Rough figures, taken from calculations and perturbed at random

crystal	space group	case	method	remark	result
wurtzite GaN	-	Ga_i-P_N	approximate DFT-HSE06	-	binding energy (positive if they attract) (P_N(0) + Ga_i(+3) → P_N–Ga_i(+3)) 0.87 eV
c-Si	-	V_Si-V_Si	approximate DFT-HSE06	-	binding energy (positive if they attract) (v_Si(-1) + v_Si(-1) → v_Si–v_Si(-2)) 2.14 eV
monoclinic Ga2O3	-	Zr_Ga-C_O	approximate DFT-HSE06	-	binding energy (positive if they attract) (between neutral defects) 0.6 eV
CTi	Fm-3m, cubic	diffusion of the Ru_Ti-V_Ti complex, rock-salt	approximate DFT-r2SCAN	The search reached its limit of time before it had tried every likely hop, so a lower path is likelier than usual; The C atoms round a vacancy of Ti can bond to each other in many ways, of which a search meets only some	migration barrier (in all three dimensions) 5.52 eV
Al2O3	R-3c, rhombohedral	Pd interstitial migration, corundum, charge state 0	approximate DFT-HSE06	-	migration barrier (within the (0 0 1) plane) 1.6 eV
SZn	F-43m, cubic	H interstitial migration, zinc-blende, charge state +1	approximate DFT-HSE06	-	migration barrier (in all three dimensions) 0.46 eV
low quartz (O2Si)	-	P_Si-C_O	approximate DFT-HSE06	C_O–P_Si(-1) is lower with its parts further apart	binding energy (positive if they attract) (C_O(-2) + P_Si(+1) → C_O–P_Si(-1)) 2.98 eV
molybdenite (MoS2)	P63/mmc, hexagonal	Ti_Mo-P_S	approximate DFT-HSE06	-	binding energy (positive if they attract) (P_S(-1) + Ti_Mo(-1) → P_S–Ti_Mo(-2)) -1.13 eV
HfO2	Pca21	F on O's site next to Ti on Hf's site	approximate DFT-HSE06	-	binding energy (positive if they attract) (F_O(+1) + Ti_Hf(-2) → F_O–Ti_Hf(-1)) 0.9 eV
CuAu-I ordered As2GaIn	P-4m2, tetragonal	Sn_In-Be_Ga, ordered alloy structure	approximate DFT-HSE06	Be_Ga–Sn_In(0) can rearrange into a lower defect	binding energy (positive if they attract) (between neutral defects) 1.2 eV
4H-CSi	-	V_C-Al_Si	approximate DFT-HSE06	-	transition level above valence band (+1/0) 2.31 eV
hexagonal GeO2	-	H_i-Y_Ge	approximate DFT-HSE06	the host may rearrange around Y_Ge–H_i(+2)	transition level above valence band (+2/+1) 0.38 eV
diamond-cubic Ge	Fd-3m, cubic	N_Ge-C_Ge	approximate DFT-HSE06	-	binding energy (positive if they attract) (C_Ge(0) + N_Ge(0) → C_Ge–N_Ge(0)) 0.55 eV
O3Y2	Ia-3, cubic	diffusion of the F_O-V_O complex, bixbyite, charge state +3	approximate DFT-r2SCAN	The guest and the vacancy have formal charges of one sign, so they may repel, and be kept together only by the definition	migration barrier (in all three dimensions) 1.03 eV
S2W	P63/mmc, hexagonal	Br interstitial migration, bulk 2H, charge state -1	approximate DFT-r2SCAN	r2SCAN's barrier changed by -0.40 eV from the smaller supercell to the larger, so it may not be converged in the cell's size	migration barrier (within the (0 0 1) plane) 1 eV
wurtzite ZnO	P63mc	Cl on O's site next to Na on Zn's site	approximate DFT-HSE06	a level of Na_Zn may be missing	binding energy (positive if they attract) (between neutral defects) 3.43 eV
h-BN	P63/mmc	B on N's site next to interstitial H	approximate DFT-HSE06	-	binding energy (positive if they attract) (B_N(0) + H_i(-1) → B_N–H_i(-1)) 2.89 eV
HfO4Si	I41/amd, tetragonal	Y_Hf-P_Si	approximate DFT-HSE06	-	binding energy (positive if they attract) (between neutral defects) 6.9 eV
GaInO4Zn	P2/m, monoclinic	W_In-Ga_Zn, ordered alloy structure	approximate DFT-HSE06	Ga_Zn–W_In(+4) may not be converged; W_In(+3) may not be converged	binding energy (positive if they attract) (Fermi level at mid-gap) -0.6 eV
zinc-blende InP	F-43m	Sn on In's site next to Sn on In's site	approximate DFT-HSE06	-	binding energy (positive if they attract) (Sn_In(+1) + Sn_In(+1) → Sn_In–Sn_In(+2)) 0 eV
GaSb	F-43m	Ru migration by the interstitial mechanism, zinc-blende, charge 0, unpaired electrons: 2	approximate DFT-r2SCAN	The search reached its limit of time before it had tried every likely hop, so a lower path is likelier than usual	migration barrier (in all three dimensions) 0.8 eV
rutile O2Sn	-	Nb_Sn-N_O	approximate DFT-HSE06	-	binding energy (positive if they attract) (between neutral defects) 1.78 eV
wurtzite AlN	P63mc, hexagonal	Y_Al-Ga_Al	approximate DFT-HSE06	-	binding energy (positive if they attract) (Ga_Al(0) + Y_Al(+1) → Ga_Al–Y_Al(+1)) -0.17 eV
cuprite (Cu2O)	-	V_O-Mg_Cu	approximate DFT-HSE06	Mg_Cu–v_O(0) has rearranged away from the named sites	binding energy (positive if they attract) (Mg_Cu(0) + v_O(0) → Mg_Cu–v_O(0)) 0.72 eV
HfO4Zr	Pc, monoclinic	point defect V_Hf, ordered alloy structure	approximate DFT-HSE06	v_Hf can rearrange into a lower defect	transition level above valence band (-2/-4) 2.34 eV
O3Sc2	Ia-3, cubic	Zr interstitial migration, bixbyite, charge state +4	approximate DFT-r2SCAN	-	migration barrier (in all three dimensions) 2.53 eV
2H-Se2W	P63/mmc, hexagonal	V_Se-Cl_Se	approximate DFT-HSE06	-	transition level above valence band (0/-1) 0.96 eV
α-SnO	P4/nmm	K on Sn's site next to a vacancy of Sn	approximate DFT-HSE06	-	binding energy (positive if they attract) (between neutral defects) -0.02 eV
cubic AsGa	-	Si_As-Ga_As	approximate DFT-HSE06	-	transition level above valence band (0/-1) 0.2 eV
ZnTe	F-43m	P migration by the vacancy mechanism, zinc-blende, on Te's site, paired with a vacancy of Te, charge -1	approximate DFT-r2SCAN	-	migration barrier (in all three dimensions) 2.29 eV
C	Fd-3m, cubic	Mg_C-Ge_C	approximate DFT-HSE06	-	binding energy (positive if they attract) (Ge_C(0) + Mg_C(-1) → Ge_C–Mg_C(-1)) 0.13 eV
CoSi2	Fm-3m	Mn migration by the vacancy mechanism, fluorite-type, on Co's site, paired with a vacancy of Co	approximate DFT-r2SCAN	The search reached its limit of time before it had tried every likely hop, so a lower path is likelier than usual	migration barrier (at least along [0 1 1]) 2.29 eV